Surrogate-model predictions

HfIr3 (110) on top of YRh2 (110) / ML-estimated r2SCAN+rVV10 / ideal work of separation (W_sep): 5.35 J/m^2
Pm-3m Sc3InN(100) on P-3m1 ZrSe2(0001) / ML-estimated r2SCAN+rVV10 (remark: this method failed a lab check: work of separation) / ideal work of separation (W_sep): 1.49 J/m^2
Fm-3m Co2MnSi(111) on R-3m RbDyO2(10-11) / ML-estimated r2SCAN+rVV10 (remark: this method failed a lab check: work of separation) / ideal work of separation (W_sep): 1.15 J/m^2
CuPd (110)/Al-terminated Ti2AlN (0001) (211 MAX structure) interface / ML-estimated r2SCAN+rVV10 (remark: this method has passed no lab check, and failed one on pairs that react) / separation work: 4.01 J/m^2
RuAl (110)/Si-terminated Ti3SiC2 (0001) (312 MAX structure) interface / ML-estimated r2SCAN+rVV10 (remark: this method has passed no lab check, and failed one on pairs that react) / separation work: 4.51 J/m^2
TiGe2 (111) on top of YPt3 (100) / ML-estimated r2SCAN+rVV10 / ideal work of separation (W_sep): 3.72 J/m^2
KCuO2 (110) on top of MgSiAs2 (100) / ML-estimated r2SCAN+rVV10 / ideal work of separation (W_sep): 1.23 J/m^2
P63/mcm Ti5Si3(0001) on P4/mmm TiAl(101) / ML-estimated r2SCAN+rVV10 / ideal work of separation (W_sep): 3.56 J/m^2
Fm-3m LaS(100) on Pm-3m BaSnO3(100) / ML-estimated r2SCAN+rVV10 (remark: this method failed a lab check: work of separation) / ideal work of separation (W_sep): 2.74 J/m^2
Fd-3m Bi2Ir2O7(110) on F-43m CdS(110) / ML-estimated r2SCAN+rVV10 (remark: this method failed a lab check: work of separation) / ideal work of separation (W_sep): 1.21 J/m^2
AgAuF4 (110) on top of SnTe (110) / ML-estimated r2SCAN+rVV10 / ideal work of separation (W_sep): 0.96 J/m^2
R-3c NdAlO3(10-14) on F-43m TaRuSb(110) / ML-estimated r2SCAN+rVV10 / ideal work of separation (W_sep): 1.74 J/m^2
Ti2O (01-11) on top of ilmenite-type CaSnO3 (01-12) / ML-estimated r2SCAN+rVV10 (remark: this method failed a lab check: work of separation) / ideal work of separation (W_sep): 2.64 J/m^2
SrBi2Ta2O9 (100) on top of MgAl2O4 (100) / ML-estimated r2SCAN+rVV10 / ideal work of separation (W_sep): 3.83 J/m^2
TaGe2 (10-10) on top of Rb2Se (111) / ML-estimated r2SCAN+rVV10 (remark: this method failed a lab check: work of separation) / ideal work of separation (W_sep): 0.88 J/m^2
Pd (111)/YSi (010) (CrB structure) interface / ML-estimated r2SCAN+rVV10 (remark: this method has passed no lab check, and failed one on pairs that react) / separation work: 3.59 J/m^2
PtSi (100) on top of Nb3Au (100) / ML-estimated r2SCAN+rVV10 / ideal work of separation (W_sep): 4.07 J/m^2
Mo2B (001) on top of NdS (100) / ML-estimated r2SCAN+rVV10 / ideal work of separation (W_sep): 2.59 J/m^2
Pb (001)/Al-terminated Ti3AlC2 (0001) (312 MAX structure) interface / ML-estimated r2SCAN+rVV10 (remark: this method has passed no lab check, and failed one on pairs that react) / separation work: 1.23 J/m^2
Mo2N (101) on top of RuGa2 (001) / ML-estimated r2SCAN+rVV10 (remark: this method failed a lab check: work of separation) / ideal work of separation (W_sep): 3.88 J/m^2
RbNdS2 (10-11) on top of cubic GaN (110) / ML-estimated r2SCAN+rVV10 / ideal work of separation (W_sep): 0.53 J/m^2
P-421c Pd4Se(001) on Pbam Ru5Si3(010) / ML-estimated r2SCAN+rVV10 / ideal work of separation (W_sep): 4.05 J/m^2
Imm2 Cu2GeTe3(010) on P63/mmc NiSb(10-11) / ML-estimated r2SCAN+rVV10 / ideal work of separation (W_sep): 1.21 J/m^2
MgB2 (10-11) on top of Cs (110) / ML-estimated r2SCAN+rVV10 / ideal work of separation (W_sep): 0.73 J/m^2